Estimated by a model fitted to DFT

film of ZrB₂(101̄1) on Al(111) | ML-r²SCAN+rVV10 | W_sep: 2.68 J m-2
film of PdGe(011) on Au(100) | ML-r²SCAN+rVV10 | W_sep: 2.26 J m-2